the In₀.₆₈₇₅Al₀.₂₅Ga₀.₀₆₂₅As/In₀.₆₈₇₅Al₀.₃₁₂₅As₀.₇₅Sb₀.₂₅ interface, pseudomorphic on InAs₀.₉₃₇₅Sb₀.₀₆₂₅(001) was studied in ML-HSE06 + spin-orbit coupling (remark: this method failed a lab check), where its barrier height for holes going from In₀.₆₈₇₅Al₀.₂₅Ga₀.₀₆₂₅As to In₀.₆₈₇₅Al₀.₃₁₂₅As₀.₇₅Sb₀.₂₅ equals -0.12 eV.